Approximate values from a learned model for real and hypothetical materials

NaCd2AlS4 (I-42m) by ML-r2SCAN meta-GGA → conduction-band effective mass 0.249 m₀